To the reader: each result here is what a machine-learned model estimates the named functional would give, not a calculation or measurement. Some random noise has been added.

Applied to the first-neighbour pair formed by Cr at an interstitial site and a single B atom replacing Ti in rutile TiO2, ML-HSE06 gives the neutral complex binding energy as 4.32 eV.
In this work, the relaxed separation work (lower of the values for leaving the impurity on the film or on the substrate) for Bi(0001) on GaN(10-10) (wurtzite structure) with 2.29 ML of S trapped beneath the film (remark: this method failed its lab check) at the ML-r2SCAN+rVV10 level is about 0.5 J/m².
For the pairwise binding energy for the first-neighbour pair formed by one Ga atom in place of a host Si atom and the Zn_Si substitutional defect in SiGe, ordered as zinc blende (the real alloy is random) (remark: all defects neutral), the ML-HSE06 value is 0.7 eV.
The work of separation that ML-r2SCAN assigns to an overlayer of In(101) on La2SiO5(-101) (X1 oxyorthosilicate structure) with 0.43 ML of Mg at the buried interface (remark: not checked against measurements) is 0.8 J/m².
Density functional theory with ML-r2SCAN puts the interface segregation energy (referenced to the dopant inside the semiconductor, negative if the best interface site attracts it) for an extra Al atom between lattice sites at the TaRu/Si(111) interface (remark: an idealized interface) at -2.4 eV.
